Estimates for ideal, clean interfaces

Pt$_5$Se$_4$(001) (P2$_1$/c) grown on lead sesquioxide (100) (P2$_1$/c) by estimated r2SCAN+rVV10 (remark: this method failed a lab check: work of separation) -> work of separation (WoS) 0.65 J/m2
barium zinc oxysulfide (110) (Cmcm) grown on lithium sulfide (111) (Fm-3m) by estimated r2SCAN+rVV10 -> work of separation (WoS) 0.97 J/m2
platinum(111) deposited on cobalt monosilicide (110) by estimated r2SCAN+rVV10 (remark: this method has passed no lab check, and failed one on pairs that react) -> interfacial cleavage energy 3.97 J/m2
I4/mmm Ca4As2O(101) on Fm-3m PbTe(111) by estimated r2SCAN+rVV10 -> work of separation (WoS) 0.99 J/m2
YbIn(111) (Pm-3m) grown on zinc sulfide (110) (F-43m) by estimated r2SCAN+rVV10 (remark: this method failed a lab check: work of separation) -> work of separation (WoS) 1.16 J/m2
cadmium telluride (100) (F-43m) grown on hafnium oxide (11-1) (P2$_1$/c) by estimated r2SCAN+rVV10 -> work of separation (WoS) 0.47 J/m2
cobalt(110) (Fm-3m) grown on Y$_3$TaO$_7$(110) (C222$_1$) by estimated r2SCAN+rVV10 (remark: this method failed a lab check: work of separation) -> work of separation (WoS) 1.58 J/m2
Pm-3n Mo3Ge(100) on Cmcm CrB(111) by estimated r2SCAN+rVV10 -> work of separation (WoS) 4.02 J/m2
Im-3m Mo(111) on P21/m PbTi3O7(001) by estimated r2SCAN+rVV10 (remark: this method failed a lab check: work of separation) -> work of separation (WoS) 2.28 J/m2
copper germanium sulfide (010) (Cc) grown on strontium oxide (100) (Fm-3m) by estimated r2SCAN+rVV10 -> work of separation (WoS) 0.77 J/m2
P42/mnm MoO2(001) on I4/mcm Co2B(110) by estimated r2SCAN+rVV10 -> work of separation (WoS) 2.67 J/m2
HgIn(11-20) (R-3m) grown on PtCoO$_2$(0001) (R-3m) by estimated r2SCAN+rVV10 -> work of separation (WoS) 3.24 J/m2
nickel antimonide (10-10) (P6$_3$/mmc) grown on tribarium silicate (112) (I4/mcm) by estimated r2SCAN+rVV10 (remark: this method failed a lab check: work of separation) -> work of separation (WoS) 0.59 J/m2
PrPt$_2$(111) (Fd-3m) grown on tantalum hemicarbide (0001) (P-3m1) by estimated r2SCAN+rVV10 -> work of separation (WoS) 3.94 J/m2
magnesium titanate (0001) (R-3) grown on magnesium tetraboride (100) (Pnma) by estimated r2SCAN+rVV10 -> work of separation (WoS) 1.41 J/m2
molybdenum dioxide (100) (P4$_2$/mnm) grown on silica(10-10) (P3$_2$21) by estimated r2SCAN+rVV10 (remark: this method failed a lab check: work of separation) -> work of separation (WoS) 3.2 J/m2
bismuth iridate (111) (Fd-3m) grown on copper germanium telluride (101) (Imm2) by estimated r2SCAN+rVV10 -> work of separation (WoS) 1.46 J/m2
Au(111) on YB6(111) (calcium hexaboride structure) by estimated r2SCAN+rVV10 (remark: this method has passed no lab check, and failed one on pairs that react) -> interfacial cleavage energy 1.53 J/m2
cadmium sulfide (100) (F-43m) grown on BaCu$_2$O$_2$(001) (I4$_1$/amd) by estimated r2SCAN+rVV10 -> work of separation (WoS) 1.47 J/m2
Im-3m Mo(110) on I-42d MgSiAs2(110) by estimated r2SCAN+rVV10 (remark: this method failed a lab check: work of separation) -> work of separation (WoS) 2.67 J/m2
NbRu(111) (P4/mmm) grown on zirconium pentatelluride (010) (Cmcm) by estimated r2SCAN+rVV10 -> work of separation (WoS) 2.06 J/m2
ruthenium(0001) deposited on magnesium silicon nitride (100) by estimated r2SCAN+rVV10 (remark: this method failed its lab check) -> interfacial cleavage energy 2.58 J/m2
P6/mmm BaAg5(0001) on Pm-3m HoTl(111) by estimated r2SCAN+rVV10 -> work of separation (WoS) 1.82 J/m2
palladium(111) deposited on sodium oxide (110) by estimated r2SCAN+rVV10 (remark: this method failed a lab check: a work of adhesion's change between two substrates) -> interfacial cleavage energy 1.24 J/m2